Mn8SbF2 (space group C2/m) was studied in ML-r²SCAN, where its minimum plasma energy ħω_p equals 1.31 eV. Sc₆FeCu₂MoRh₂ (space group P6̄2m) was studied in ML-r²SCAN, where its minimum plasma energy ħω_p equals 2.08 eV.